{"formula": "Cu2Li4Te3(01-13) slab", "sg": "P-3m1", "xc": "ML-DFT (r2SCAN)", "E_surf [J/m2]": 0.3}
{"formula": "O6Sn2Ti", "sg": "I-4m2", "xc": "ML-DFT (r2SCAN)", "static relative permittivity": 21}